Surrogate-model predictions for real and hypothetical materials (not simulated directly)

[ML-r2SCAN meta-GGA] GeGa2Ru2 [I4/mmm]: bulk elastic modulus = 185 GPa